Estimated by a model fitted to DFT

ML-predicted r2SCAN+rVV10 predicts that P63/mmc WSe2(0001) on Pnma BaH2(001) has a work of separation of 0.4 J/m².
ML-predicted r2SCAN+rVV10 gives the Th(110)/YF₃(010) interface (remark: this method failed a lab check: work of separation) a work of separation of 0.7 J/m².
ML-predicted r2SCAN+rVV10 predicts that the ZrSi₂(001)/LaCu₂(0001) interface has a work of separation of 2.9 J/m².
ML-predicted r2SCAN+rVV10 predicts that Be(0001) on YB6(111) (calcium hexaboride structure) (remark: this method has passed no lab check, and failed one on pairs that react) has a work of separation of 2.4 J/m².
ML-predicted r2SCAN+rVV10 gives the Ni₂In₃(101̄0)/Nb₃Se₄(101̄0) interface a work of separation of 1.5 J/m².
ML-predicted r2SCAN+rVV10 gives the ZrMo₂(100)/Ti₉Se₂(010) interface a work of separation of 3.3 J/m².
ML-predicted r2SCAN+rVV10 gives the W₂C(010)/ScBO₃(101̄1) interface (remark: this method failed a lab check: work of separation) a work of separation of 1.7 J/m².
ML-predicted r2SCAN+rVV10 predicts that the ZrAl₃(001)/YCo₅(112̄1) interface has a work of separation of 4.1 J/m².
ML-predicted r2SCAN+rVV10 gives Fm-3m YSe(100) on P63/mmc Ta2AlC(0001) a work of separation of 2.1 J/m².
ML-predicted r2SCAN+rVV10 predicts that the Cu₃Sn(100)/TaP(001) interface has a work of separation of 3.7 J/m².
ML-predicted r2SCAN+rVV10 predicts that the Ac(110)/Ba₃As₂O₈(011̄2) interface (remark: this method failed a lab check: work of separation) has a work of separation of 1.1 J/m².
ML-predicted r2SCAN+rVV10 predicts that the SiO₂(100) [I4̄2d]/CdSnAs₂(110) interface has a work of separation of 1.4 J/m².
ML-predicted r2SCAN+rVV10 predicts that the AlN(101̄0)/RbYS₂(101̄1) interface has a work of separation of 0.7 J/m².
ML-predicted r2SCAN+rVV10 gives the In(110)/Ca₃BiN(100) interface (remark: this method failed a lab check: work of separation) a work of separation of 1.3 J/m².
ML-predicted r2SCAN+rVV10 predicts that the YCu₅(101̄0)/TaN(101̄0) [P6̄m2] interface has a work of separation of 2.5 J/m².
ML-predicted r2SCAN+rVV10 gives the ZrN(100)/MgI₂(011̄1) interface (remark: this method failed a lab check: work of separation) a work of separation of 0.6 J/m².
ML-predicted r2SCAN+rVV10 predicts that the Nb₃B₂(110)/Ba₅Sb₄(201) interface (remark: this method failed a lab check: work of separation) has a work of separation of 1.9 J/m².
ML-predicted r2SCAN+rVV10 predicts that the Ba₃As₂O₈(011̄2)/Sr₃V₂O₈(011̄2) interface has a work of separation of 1.7 J/m².
ML-predicted r2SCAN+rVV10 predicts that the hexagonal La(0001)/Cd(0001) interface has a work of separation of 1.7 J/m².
ML-predicted r2SCAN+rVV10 predicts that the Lu(0001)/Zr₅Te₄(100) interface has a work of separation of 1.4 J/m².
ML-predicted r2SCAN+rVV10 gives P6222 NbGe2(10-10) on Ibam Ba2ZnBi2(010) (remark: this method failed a lab check: work of separation) a work of separation of 1.1 J/m².
ML-predicted r2SCAN+rVV10 gives Sc(0001) bonded to Si-terminated A15-type V₃Si(111) (remark: this method has passed no lab check, and failed one on pairs that react) a work of separation of 3.6 J/m².
ML-predicted r2SCAN+rVV10 gives the BaPdS₂(010)/BeSe(110) interface a work of separation of 0.3 J/m².
ML-predicted r2SCAN+rVV10 gives the Cu₂CdSnS₄(001)/perovskite CaSnO₃(010) interface a work of separation of 0.8 J/m².
ML-predicted r2SCAN+rVV10 predicts that Pm-3m TmIn3(110) on P4/nmm SnO(001) (remark: this method failed a lab check: work of separation) has a work of separation of 0.7 J/m².
ML-predicted r2SCAN+rVV10 gives the LuRh₂(110)/PtIn₂(110) interface a work of separation of 2.8 J/m².
ML-predicted r2SCAN+rVV10 predicts that Fm-3m DyH2(110) on I41/a BaWO4(101) (remark: this method failed a lab check: work of separation) has a work of separation of 0.8 J/m².
ML-predicted r2SCAN+rVV10 predicts that the Nb(100)/TiAlN₂(001) [rock salt (100)] interface has a work of separation of 3.3 J/m².
ML-predicted r2SCAN+rVV10 gives the TiSe(101̄0)/Li(110) interface a work of separation of 1.2 J/m².
ML-predicted r2SCAN+rVV10 predicts that the CoPt(001)/NdAlO₃(011̄2) interface (remark: this method failed a lab check: work of separation) has a work of separation of 2.1 J/m².
ML-predicted r2SCAN+rVV10 predicts that the TiRu(100)/NiSb₂(101) interface has a work of separation of 2.8 J/m².
ML-predicted r2SCAN+rVV10 predicts that Pca21 ZrO2(110) on I-43d Bi4Ge3O12(110) has a work of separation of 1.8 J/m².